Sr5Si3 on In2AsP(110)
functional: ML-r2SCAN meta-GGA
interface energy: -0.8 J/m²

Zr2Si/ZnSe(110) Schottky junction
functional: ML-r2SCAN meta-GGA
interface energy: 0.2 J/m²